A fitted model's guesses:

GdAG garnet by ML-r2SCAN and HSE06 → combined IR intensity of all vibrational modes 15664 km/mol
AuAsSe (P21/c) by ML-r²SCAN → combined IR intensity of all vibrational modes 208 km/mol
Ca6GeO8 (Fm-3m) by ML-r²SCAN → combined IR intensity of all vibrational modes 9598 km/mol
YBiV2O8 (I-4m2) by ML-r²SCAN → combined IR intensity of all vibrational modes 14411 km/mol
RbC (I41md) by ML-r²SCAN → combined IR intensity of all vibrational modes 391 km/mol
Sr2CuSi2O7 (C2/c) by ML-r2SCAN and HSE06 → combined IR intensity of all vibrational modes 7303 km/mol
WBa2O5 (I4mm) by ML-r²SCAN → combined IR intensity of all vibrational modes 5779 km/mol
InNi2Zr2As (I-42d) by ML-r²SCAN → combined IR intensity of all vibrational modes 1965 km/mol
AlAuSeS (I212121) by ML-r2SCAN and PBEsol+U → combined IR intensity of all vibrational modes 1159 km/mol
clinopyroxene CrNaGe2O6 by ML-r2SCAN+U and HSE06 → combined IR intensity of all vibrational modes 6715 km/mol
Au4Tl4Se3S (Cc) by ML-r2SCAN+rVV10 and r2SCAN → combined IR intensity of all vibrational modes 1460 km/mol
NbCa2LaN4 (Pmn21) by ML-r²SCAN → combined IR intensity of all vibrational modes 9666 km/mol
Ba2CeAs2Pb9O19 (P63mc) by ML-r²SCAN → combined IR intensity of all vibrational modes 25351 km/mol
C14H24Cl12CdO8Nb6 (Fm-3m) by ML-r2SCAN+rVV10 and HSE06 → combined IR intensity of all vibrational modes 6201 km/mol
BaCr3PO14SH6 (R3m) by ML-r2SCAN+U and HSE06 → combined IR intensity of all vibrational modes 22703 km/mol
InSbSe3 (Cmc21) by ML-r2SCAN+rVV10 and r2SCAN → combined IR intensity of all vibrational modes 1614 km/mol
AgMg2CoO4 (I-42m) by ML-r²SCAN → combined IR intensity of all vibrational modes 4846 km/mol
Co3Ag2Sb2P4O20 (C2/c) by ML-r2SCAN+U and HSE06 → combined IR intensity of all vibrational modes 22477 km/mol
UNaKSeO7 (P21/c) by ML-r²SCAN → combined IR intensity of all vibrational modes 6912 km/mol
Hg3CdCa3Sr6S13 (Pm) by ML-r2SCAN+rVV10 and r2SCAN → combined IR intensity of all vibrational modes 7951 km/mol
AgMg2AlS4 (I-42m) by ML-r²SCAN → combined IR intensity of all vibrational modes 2994 km/mol
Ce4Mn4O11 (Pm) by ML-r2SCAN+U and HSE06 → combined IR intensity of all vibrational modes 18627 km/mol
La6Hf2MgZrZn2O18 (Amm2) by ML-r²SCAN → combined IR intensity of all vibrational modes 26239 km/mol
PtSiS3 (Pnma) by ML-r2SCAN+rVV10 and r2SCAN → combined IR intensity of all vibrational modes 1017 km/mol
Ga3ScO6 (R3) by ML-r²SCAN → combined IR intensity of all vibrational modes 8452 km/mol
RuSr2F8 (C2/m) by ML-r2SCAN and HSE06 → combined IR intensity of all vibrational modes 2913 km/mol
CeSn3O6 (R-3) by ML-r²SCAN → combined IR intensity of all vibrational modes 9873 km/mol
ZnCd2HgO4 (P2/c) by ML-r²SCAN → combined IR intensity of all vibrational modes 4311 km/mol
Li2BiSbS4 (Pmn21) by ML-r²SCAN → combined IR intensity of all vibrational modes 4703 km/mol
Si4ON4H2 (Cmc21) by ML-r²SCAN → combined IR intensity of all vibrational modes 11112 km/mol
Sr3Sn3PdSeS10 (P21/c) by ML-r²SCAN → combined IR intensity of all vibrational modes 4919 km/mol
Ca5Ge5Se6O4 (Pm) by ML-r2SCAN+rVV10 and r2SCAN → combined IR intensity of all vibrational modes 11918 km/mol